Estimates, from a fitted model

For each compound: ML-estimated bulk modulus [gigapascals]; ML-estimated room-temperature thermal conductivity [W/(m K)]; ML-estimated Debye characteristic temperature [K]; ML-estimated mean atomic volume [Å^3]
NdSmTi2O7: 170, 1.4, 504, 12.34
HoSeO₂: 90, 3.8, 284, 16.02
Y2Te2O7: 90, 2.2, 353, 14.62
Rb₀.₈₅K₀.₁₅H: 11, 1.8, 199, 26.6
Al(BrO3)3: 26, 2.3, 287, 14.52
MgRb₂H₄: 18, 2.5, 288, 18.65
Se₀.₉₇S₀.₀₃: 14, 1.2, 149, 27.7
Ga4Si3Ge2C4: 130, 11, 523, 14.03
Al₄Y₂O₉: 190, 11, 747, 10.67
P₁₅Sn₄: 42, 10, 314, 20.8
orthorhombic Tl₅CsO₈ (Pbca): 100, 2.2, 221, 16.14
Co₃Mn₂Si₃O₁₂: 150, 3.3, 571, 10.20
EuCo₁.₉Ni₀.₁As₂: 51, 10, 258, 17.24
H₂Ni₃O₉P₂: 100, 4.8, 549, 9.82
hexagonal Zr₃GeC₂ (P6₃/mmc): 180, 27, 560, 15.05
C₀.₂N₀.₈: 11, 6.6, 281, 12.50